Surrogate-model predictions for real and hypothetical materials (not calculations)

When tetragonal EuUTaMnN$_4$ in P4mm, no. 99 is calculated with ML-r2SCAN, the plasma frequency ω$_p$ is 1.60 eV.
We ran ML-r2SCAN on rhombohedral HfNb$_2$Co$_9$ in R$\bar{3}$m, no. 166 and found that its plasma frequency ω$_p$ is 2.62 eV.
When tetragonal Au$_3$CuRu$_4$ in I$\bar{4}$m2, no. 119 is calculated with ML-r2SCAN, the plasma frequency ω$_p$ is 4.37 eV.
When tetragonal Ti$_4$Cu$_4$Tl in P4/nmm, no. 129 is calculated with ML-r2SCAN, the plasma frequency ω$_p$ is 2.89 eV.
When orthorhombic Au$_3$Zn$_4$Mg in Fdd2, no. 43 is calculated with ML-r2SCAN, the plasma frequency ω$_p$ is 6.43 eV.
We ran ML-r2SCAN, from the Fermi surface on tetragonal Hf$_2$Al$_9$Co$_3$W$_{24}$ in I4/m, no. 87 and found that its average Drude plasma frequency is 2.58 eV.
We ran ML-r2SCAN on MgPt4Sn5 in C2/m and found that its plasma frequency ω$_p$ is 4.56 eV.
We ran ML-r2SCAN on hexagonal La$_3$Ta$_2$NbC$_4$Se$_8$ in P6/mmm, no. 191 and found that its plasma frequency ω$_p$ is 2.33 eV.
When trigonal GaFe$_9$Rh$_3$N$_2$ in P3m1, no. 156 is calculated with ML-r2SCAN, the plasma frequency ω$_p$ is 2.50 eV.
We ran ML-r2SCAN on orthorhombic Ca$_3$Y$_2$Ta in Cmmm, no. 65 and found that its plasma frequency ω$_p$ is 2.03 eV.
We ran ML-r2SCAN on tetragonal PdPt$_6$In in P4/mmm, no. 123 and found that its plasma frequency ω$_p$ is 5.34 eV.
When La2MgNi4Ga3 in P-4m2 is calculated with ML-r2SCAN, the plasma frequency ω$_p$ is 3.86 eV.
When monoclinic Ta$_{14}$CuNi$_8$S$_2$O$_{35}$ in P2/m, no. 10 is calculated with ML-r2SCAN+rVV10, the plasma frequency ω$_p$ is 0.85 eV.
When tetragonal Ca$_2$Y$_3$Al$_3$Ge$_7$ in P$\bar{4}$m2, no. 115 is calculated with ML-r2SCAN, the r2SCAN plasma frequency is 3.80 eV.
We ran ML-r2SCAN+rVV10 on CuPt2Te4 in Cmmm and found that its plasma frequency ω$_p$ is 3.46 eV.
We ran ML-r2SCAN on tetragonal MgIrPd$_2$B in P4/mmm, no. 123 and found that its plasma frequency ω$_p$ is 1.69 eV.
When hexagonal Ho$_3$RhGa$_3$Si$_2$ in P$\bar{6}$2m, no. 189 is calculated with ML-r2SCAN, the plasma frequency ω$_p$ is 2.99 eV.
We ran ML-r2SCAN on trigonal CaCr$_4$Ga$_4$Co$_3$Ru$_4$ in P$\bar{3}$m1, no. 164 and found that its plasma frequency ω$_p$ is 2.07 eV.
When cubic Y$_4$Rh$_3$Pt$_9$ in Pm$\bar{3}$m, no. 221 is calculated with ML-r2SCAN, the plasma frequency ω$_p$ is 3.87 eV.
When LiAg2Si in P-6 is calculated with ML-r2SCAN, from the Fermi surface, the average Drude plasma frequency is 5.14 eV.
We ran ML-r2SCAN on tetragonal Sr$_8$Ti$_9$In$_3$Hg$_4$ in P4$_2$22, no. 93 and found that its plasma frequency ω$_p$ is 1.25 eV.
When Li3Al7Si3Pd3Au6 in Pnma is calculated with ML-r2SCAN+rVV10, from the Fermi surface, the average Drude plasma frequency is 4.04 eV.
We ran ML-r2SCAN on monoclinic Sc$_6$SnSe$_3$S$_2$ in C2/m, no. 12 and found that its plasma frequency ω$_p$ is 3.36 eV.
When hexagonal V$_2$Be$_3$Zn in P6$_3$/mmc, no. 194 is calculated with ML-r2SCAN, the plasma frequency ω$_p$ is 2.58 eV.